Approximate values from a learned model.

[ML-r2SCAN with hybrid band edges] single-layer tungsten diselenide–a-Hf₀.₇Pr₀.₃O₁.₁₃N₀.₄₈ interface (remark: a learned potential made the glass; this method failed a lab check; 4f levels left out): electron tunneling barrier = 2.0 eV
[ML-r2SCAN+U] Ti₄Nb₂NiMo₂O₁₇ (P1̄): E_form = -2.8 eV per atom
[ML-r2SCAN+rVV10 with HSE06 band edges] gadolinium orthogallate (001) [Pnma] with an aluminum(110) [Fm3̄m] overlayer (remark: this method failed a lab check; 4f levels left out): n-type Schottky barrier height = 2.0 eV
[ML-DFT (r2SCAN)] (GeO₂)₀.₅₉₃(SnO₂)₀.₃₀₈(Al₂O₃)₀.₀₅₅(Ga₂O₃)₀.₀₄₄ glass (remark: a learned potential made the glass): zero-frequency dielectric constant = 10
[ML-DFT (r2SCAN)] Ru (P63/mmc), dilute Ti solute: solution energy relative to the elemental solute = -1.1 eV
[ML-r2SCAN with HSE06 band edges] MgAl₂Se₄ (I4̄), point defect Mg(Se), under the most favorable growth conditions for the defect (remark: further charges may be stable): defect formation energy at mid-gap = 2.5 eV
[ML-r2SCAN on a learned potential's paths] Ag₂Cr₃O₅ (Cmmm), diffusion of interstitial O, ion charge: -2, path: the easiest: migration barrier Em = 0.9 eV
[ML-r2SCAN+rVV10] yttrium tetraboride (110) [P4/mbm]/sodium telluride (111) [Fm3̄m] junction (remark: this method failed a lab check): interfacial work of separation = 1.1 J/m^2
[ML-DFT (r2SCAN)] amorphous Fe64Co25Ta11 (remark: a learned potential made the glass): density ρ = 9.4 g/cc
[ML-hybrid DFT (HSE06)] RbLa(SO₄)₂ (P2/c) (remark: without LO-TO splitting): ω_max(Γ) = 1267 cm-1
[ML-DFT (r2SCAN)] Nb₃Al₄VSb₄ (I4/mmm): E_form = -0.3 eV per atom
[an ML model of a dielectric-dependent hybrid + SOC] LaAl0.5Sc0.5O3/BiGa0.25Sc0.75O3 on NaNbO3(001) (remark: this method failed a lab check): valence band discontinuity ΔEv (positive if higher in LaAl₀.₅Sc₀.₅O₃) = -1.2 eV
[ML-DFT (r2SCAN)] amorphous W45Ga30B20Mo5 (remark: a learned potential made the glass): density ρ = 13.1 g/cc
[ML-DFT (r2SCAN)] Mo2Co3P (P63/mmc), neutral Co vacancy, Co-rich: ΔEf = 1.6 eV
[ML-r2SCAN+rVV10] ZnSr2F6 (C2/m): hole effective mass = 3.1 m0
[ML-DFT (r2SCAN)] CaGe (Cmcm): average linear thermal expansion coefficient at 300 K = 15 ppm/°C
[ML-r2SCAN+D3] Si₂₈As₃₆Sb₂Te₂₄S₁₀ glass (remark: a learned potential made the glass): formation energy per atom = 0.0 eV per atom
[ML-DFT (r2SCAN)] C₂₄H₂₄N₂O₈ (P1̄), (010) slab: VBM depth below vacuum = 5.4 eV
[ML-r2SCAN+rVV10 with HSE06 band edges] P6/mmm YGa2(11-20) on R-3m NaInSe2(10-14) (remark: this method failed a lab check): n-type Schottky barrier height = 0.0 eV
[ML-r2SCAN+rVV10 with HSE06 band edges] strontium metatantalate (001) [Pnma] grown on RbSmO₂(101̄4) [R3̄m], lattice match 2 (remark: 4f levels left out): valence band discontinuity ΔEv (positive if higher in SrTa₂O₆) = -1.0 eV
[ML-r2SCAN+rVV10 with HSE06 band edges] iridium(111) coating on sodium tantalate (120): n-type Schottky barrier height = 0.9 eV
[ML-DFT (r2SCAN)] Pd2BiSb (Pbcm): incompressibility = 107 GPa
[ML-r2SCAN+rVV10] C₄H₂P₂OCl₄ (P4̄2₁m), (001) slab, from the bulk band edges: VBM depth below vacuum = 6.4 eV
[ML-r2SCAN+U] Ba₂CrNpS₆ (Fm3̄m): average electron effective mass = 2.6 m0
[ML-DFT (r2SCAN)] CuGa7As6Te2 (P-4m2), (001) surface: VBM depth below vacuum = 5.2 eV
[ML-hybrid DFT (HSE06)] Al4C3 (R-3m), Be on Al's site (remark: further charges may be stable): charge-state transition level (0/−1) referenced to the VBM = 0.0 eV
[ML-DFT (r2SCAN)] a-HfSiO₄ covered by Tc₃Si, with 2 interfacial O atoms per nm² (remark: a learned potential made the glass; this method failed a lab check): effective work function (EWF) = 4.7 eV
[ML-DFT (r2SCAN)] BePtS2 (P42/mmc): modulus of elasticity in shear = 42 GPa
[ML-r2SCAN+rVV10] (SiO₂)₀.₇₉₁(Al₂O₃)₀.₁₂₂(B₂O₃)₀.₀₄₁(MgO)₀.₀₄₇ glass (remark: a learned potential made the glass): formation energy per atom = -3.0 eV per atom
[ML-hybrid DFT (HSE06)] TbErAg₂Se₄ (Cmm2), point defect Mg(Er) (remark: further charges may be stable; 4f levels left out): charge-state transition level (0/−1) referenced to the VBM = 0.0 eV
[ML-r2SCAN+rVV10 with HSE06 band edges] K₂AgSb (Cmcm), point defect Cs(K) (remark: further charges may be stable): charge-state transition level (+1/0) referenced to the VBM = 0.1 eV
[ML-HSE06 with spin-orbit coupling where it matters, averaged at 300 K, over all directions] GeSi₂Se₆ (Cmce), carriers: holes: average hole effective mass (HSE06) = 1.1 m0